Estimated by a model fitted to DFT

[ML-predicted HSE06] HfZrO4 [Pc], Zr on the O site beside Zn at a Hf site, an ordered alloy (remark: shallow levels aren't counted): depth of the +4/+2 level below the CBM = 2.99 eV